ML-DFT-r2SCAN gives Co1 Cu1 Se4 (space group P21/c, #14) a heat of formation of -0.21 eV per atom.

ML-r2SCAN+rVV10 gives the (0001) surface of NaSmS2 (space group R-3m) a surface formation energy of 0.61 J/m².

ML-DFT-r2SCAN gives Fe1 Mo2 O4 (space group Ima2, #46) a direction-averaged coefficient of linear thermal expansion (CLTE) at room temperature of 5.5 ppm/°C.

ML-r2SCAN+rVV10 predicts that As1 Pd1 Ru1 (space group P-6m2, #187) has a heat of formation of -0.23 eV per atom.

ML-HSEsol gives O3 Te1 (space group P63, #173) a high-frequency dielectric constant of 3.84.

ML-DFT-r2SCAN predicts that the (102) surface of Ca1 Fe1 Ho2 S5 (space group I4/mcm, #140) has a surface formation energy of 0.62 J/m².

ML-r2SCAN+rVV10 predicts that BeGa5O7F3 (space group Amm2) has a hole eff. mass of 2.74 mₑ.

ML-DFT-r2SCAN predicts that C2 Nb3 Ta6 W3 (space group Fd-3m, #227) has a shear modulus of elasticity of 115 GPa.

ML-r2SCAN+rVV10 with HSE06 band edges predicts that Pd(111) deposited on BaSO4(001) has an n-type Schottky barrier of 4.71 eV.

ML-DFT-PBEsol gives the (100) surface of Au1 Be2 Ti2 (space group P4/mbm, #127) a work function of 3.81 eV.

ML-DFT-r2SCAN gives Br6 O18 Pd1 Rb2 (space group R-3, #148) a shear modulus of elasticity of 13.8 GPa.

ML-DFT-r2SCAN predicts that amorphous Al69Ti24N7 oxide (remark: a learned potential made the glass) has a static dielectric constant ε_0 of 12.7.